HfO2 (111) (Fm-3m) on a BiVO4 (010) (C2/c) substrate was studied in ML-r²SCAN+rVV10 (remark: this method failed a lab check), where its work of separation equals 1.65 J m-2.
Al (111) (Fm-3m) on a RbBr (100) (Fm-3m) substrate was studied in ML-r²SCAN+rVV10 (remark: this method failed a lab check), where its work of separation equals 0.26 J m-2.
Within ML-r²SCAN+rVV10, YSi2 (001) (I41/amd) on a K2PtS2 (001) (Immm) substrate (remark: this method failed a lab check) is found to have a work of separation of 0.40 J m-2.
Within ML-r²SCAN+rVV10, RbH (100) (Fm-3m) on a Bi2S3 (100) (Pnma) substrate (remark: this method failed a lab check) is found to have a work of separation of 0.28 J m-2.
P21/m Zn3Mo2O9(001) on C2/c ZnSiO3(110) was studied in ML-r²SCAN+rVV10 (remark: this method failed a lab check), where its work of separation equals 1.03 J m-2.
PbBr2 (001) (Pnma) on a NaO (10-10) (P-62m) substrate was studied in ML-r²SCAN+rVV10 (remark: this method failed a lab check), where its work of separation equals 0.72 J m-2.
P63/m Nb3Se4(10-10) on Cmcm ScSi(010) was studied in ML-r²SCAN+rVV10 (remark: this method failed a lab check), where its work of separation equals 1.56 J m-2.
F-43m HoAuSn(110) on Fd-3m Co3O4(100) was studied in ML-r²SCAN+rVV10 (remark: this method failed a lab check), where its work of separation equals 3.18 J m-2.
Within ML-r²SCAN+rVV10, P4/mmm MnIr(101) on P63/mmc MoS2(0001) (remark: this method failed a lab check) is found to have a work of separation of 1.33 J m-2.
P-3m1 Sc2C(0001) on Pmmn Cu3Al(100) was studied in ML-r²SCAN+rVV10 (remark: this method failed a lab check), where its work of separation equals 3.15 J m-2.
Within ML-r²SCAN+rVV10, Pnma GdGaO3(100) on Cm ScAl3N4(010) [wurtzite (11-20)] (remark: this method failed a lab check) is found to have a work of separation of 2.30 J m-2.
NaBr (100) (Fm-3m) on a GaN (10-10) (P63mc) substrate was studied in ML-r²SCAN+rVV10 (remark: this method failed a lab check), where its work of separation equals 0.58 J m-2.